Estimates, from a fitted model

Each compound, then its ML-estimated average volume per atom [Å³]
Ga₂NiLu: 16.5
Fe0.67Al0.33Mn: 12.4
AgHC2S2: 15.9
Tm₂Tl: 27
KNbPS6: 25
Cs2SiS4 (C2/m): 32
SrDyNi₂O₅ (Pmma, orthorhombic): 11.8
CsNa₂ScV₂O₈: 14.9